ML estimates for materials that may not exist (not calculations).

PbPSeO6 [#163] by ML-DFT-HSE06 → estimated bandgap 0.4 eV
PtInZn [#198] by ML-DFT-HSE06 → estimated bandgap 0.0 eV
HoNaTeS [#156] by ML-DD-r2SCANH (remark: 4f levels left out) → estimated bandgap 2.7 eV
MgFe3S4 [I-42m] by ML-DFT-HSE06 → estimated bandgap 2.4 eV